Approximate values from a learned model (not first-principles results):

We ran ML-r2SCAN+rVV10 with HSE06 band edges on a PrBr3(10-11) (P63/m)/BaMoO4(001) (I41/a) stack (remark: 4f levels left out) and found that its VBO (PrBr3 − BaMoO4) is 1.4 eV.
When a MgCl2(0001) (P-3m1)/Na3P(10-10) (P63/mmc) stack is calculated with ML-r2SCAN+rVV10 with HSE06 band edges, the VBO (MgCl2 − Na3P) is -5.8 eV.
We ran ML-r2SCAN+rVV10 with HSE06 band edges on a LiF(100) (Fm-3m)/Cs2TeCl6(100) (Fm-3m) stack and found that its VBO (LiF − Cs2TeCl6) is -3.7 eV.
We ran ML-r2SCAN+rVV10 with HSE06 band edges on a CaTiO3(001) (Pnma)/Cu2GeS3(010) (Cc) stack and found that its VBO (CaTiO3 − Cu2GeS3) is -3.2 eV.
We ran ML-r2SCAN+rVV10 with HSE06 band edges on F-43m ZnSe(110) on R-3 MnTiO3(01-12), fit 2 and found that its VBO (ZnSe − MnTiO3) is 0.5 eV.
We ran ML-r2SCAN+rVV10 with HSE06 band edges on a SrF2(110) (Fm-3m)/GaN(11-20) (P63mc) stack and found that its VBO (SrF2 − GaN) is -4.0 eV.
When a TiO2(101) (I41/amd)/C(110) (Fd-3m) stack is calculated with ML-r2SCAN+rVV10 with HSE06 band edges, the VBO (TiO2 − C) is -1.6 eV.
We ran ML-r2SCAN+rVV10 with HSE06 band edges on I4/mmm Sr2TiO4(110) on I41/amd ThSiO4(110) and found that its VBO (Sr2TiO4 − ThSiO4) is 0.9 eV.